A fitted model's guesses for materials that may not exist (not calculations)

We ran ML-r2SCAN on BaSi on SiGe(100) and found that its γ_int is 0.23 J/m^2. When LaS on InGaP2(001) is calculated with ML-r2SCAN, the γ_int is 0.27 J/m^2. We ran ML-r2SCAN on CuSe2 on GaN(10-10) and found that its γ_int is 1.29 J/m^2. We ran ML-r2SCAN on ZrGa2 on GaP(001) and found that its γ_int is 0.73 J/m^2. When TiGa3 on Ga2AsSb(001) is calculated with ML-r2SCAN, the γ_int is 1.01 J/m^2. We ran ML-r2SCAN on CoAl on GaAs(100) and found that its γ_int is 1.45 J/m^2. When Pt2Te3 on Ge(111) is calculated with ML-r2SCAN, the γ_int is 0.31 J/m^2. We ran ML-r2SCAN on WIr on BeTe(110) and found that its γ_int is 1.60 J/m^2. We ran ML-r2SCAN on VIr3 on Cd2SeTe(110) and found that its γ_int is 1.57 J/m^2. We ran ML-r2SCAN on Ni3B on Si(111) and found that its γ_int is -0.10 J/m^2. When ZrNi on Ga2AsSb(110) is calculated with ML-r2SCAN, the γ_int is -0.03 J/m^2. We ran ML-r2SCAN on In on InAlAs2(001) and found that its γ_int is 0.34 J/m^2. When NiB on ZnTe(001) is calculated with ML-r2SCAN, the γ_int is 1.13 J/m^2. When RhSn2 on AlN(10-10) is calculated with ML-r2SCAN, the γ_int is 2.20 J/m^2. We ran ML-r2SCAN on GdSi on GaN(0001) and found that its γ_int is 0.55 J/m^2. When ErH2 on GaN(000-1) is calculated with ML-r2SCAN, the γ_int is 0.59 J/m^2. When Y3Si5 on BP(001) is calculated with ML-r2SCAN, the γ_int is 0.63 J/m^2. When ZrNi2Ga on 4H-SiC(000-1) is calculated with ML-r2SCAN, the γ_int is 1.33 J/m^2. When TaNi2 on Si(100) is calculated with ML-r2SCAN, the γ_int is 0.11 J/m^2. We ran ML-r2SCAN on TaGe2 on 4H-SiC(000-1) and found that its γ_int is 2.23 J/m^2. When Nb3In on AlGaN2(000-1) is calculated with ML-r2SCAN, the γ_int is 0.24 J/m^2. We ran ML-r2SCAN on CuGa2 on 6H-SiC(0001) and found that its γ_int is 1.40 J/m^2. We ran ML-r2SCAN on VH2 on GaP(100) and found that its γ_int is 1.00 J/m^2. When BaGe6 on AlN(000-1) is calculated with ML-r2SCAN, the γ_int is 1.39 J/m^2. When α-FeSi2 on 4H-SiC(0001) is calculated with ML-r2SCAN, the γ_int is 1.50 J/m^2. We ran ML-r2SCAN on YIr on 4H-SiC(0001) and found that its γ_int is 1.29 J/m^2. We ran ML-r2SCAN on Al on O-terminated diamond(111) and found that its γ_int is -6.97 J/m^2. We ran ML-r2SCAN on Nb3Sb on H-terminated diamond(110) and found that its γ_int is 0.61 J/m^2. We ran ML-r2SCAN on YSe on SiGe(100) and found that its γ_int is 0.30 J/m^2. We ran ML-r2SCAN on Mo2N on Si(110) and found that its γ_int is 0.96 J/m^2. We ran ML-r2SCAN on BaSi6 on Si(111), with segregated Er and found that its γ_int is -0.34 J/m^2. When Er5Si3 on ZnO(000-1) is calculated with ML-r2SCAN, the γ_int is -5.13 J/m^2.